1. Bi3SSe2 [P63/mmc, No. 194], (10-10) slab: ML-r²SCAN+rVV10 surface energy per unit area 0.41 J/m^2